Every entry in this file is a machine-learned estimate of what the listed functional would return, not a calculated or measured result. Some random noise has been added.

Entry for the Cr_Ge–Ca_Ge complex in zinc-blende SiGe (F-43m, ordered arrangement of the alloy atoms): estimated HSE06 hybrid DFT binding energy of the complex (neutral pair from neutral constituents, energy released on pairing) = about 1.25 eV.
The short answer is that the estimated r2SCAN meta-GGA film-substrate work of separation (including relaxation, with the impurity remaining on the surface where it is more stable) for the In(101)/SiO$_2$(101) (α-cristobalite structure) interface with 8.6e14 fluorine atoms per square centimetre (remark: not checked against measurements) is about 0.3 J/m^2.
Estimated r2SCAN+rVV10 predicts the relaxed work of separation (cost per unit area of detaching the film, with the impurity on the more favourable face) for TiN(001) deposited over 11.3 nitrogen atoms per square nanometre on TiSi(210) (FeB structure) (remark: this method has passed no lab check, and failed one on pairs that react) to be 0.8 J/m^2.
We report the estimated HSE06 hybrid DFT association energy for neutral pair from neutral constituents (isolated defects minus complex) for Mo at an interstitial site neighboring a C substitutional on O in α-SnO (P4/nmm) as 2.7 eV.
What does estimated r2SCAN+rVV10 give for the relaxed separation energy per unit area of a film of NiAl(110) on VB(101) (CrB structure) with an amount of boron equivalent to 0.58 ML at the interface (remark: this method has passed no lab check, and failed one on pairs that react)? 3.6 J/m^2.
Estimated r2SCAN meta-GGA puts the bulk-to-interface transfer energy (dopant energy at the best interface site minus that in the semiconductor) for carbon at a site normally held by Si placed at the Na (bcc)-on-Si(001) interface (remark: an idealized interface) at -0.3 eV.
In estimated r2SCAN meta-GGA, the bulk-to-interface segregation energy associated with an extra sodium atom between lattice sites where La$_2$O$_3$ meets Ge(001) (remark: an idealized interface; a learned potential made the glass) is -2.80 eV.
The short answer is that the estimated HSE06 hybrid DFT binding energy (neutral pair from neutral constituents, positive means attraction) for C on O's site next to H on O's site in rutile SnO2 (P42/mnm) is about 0.2 eV.
In the case of TaB(111) (CrB structure) covered first with 0.56 ML of carbon and then with Ga(010) (remark: not checked against measurements), the work of separation (relaxed separated slabs minus the joined interface, per unit area, with the impurity on its preferred side) from estimated r2SCAN meta-GGA is 1.57 J/m^2.
As for the Li_Zn–Ag_Zn pair in ZnO, the Eb (positive = bound) for neutral defects with estimated HSE06 hybrid DFT comes out at 0.7 eV.
If you need the binding energy (positive if they attract) (between neutral defects) for Bi on Ge's site next to Zn on Ge's site in diamond-cubic Ge (Fd-3m), estimated HSE06 hybrid DFT gives 1.5 eV.
We consider the v_Si–Na_Si center in zinc-blende SiGe (F-43m, compositionally ordered alloy), for which the estimated HSE06 hybrid DFT binding energy Eb (energy cost of separating the pair) for neutral defects is 2.2 eV.
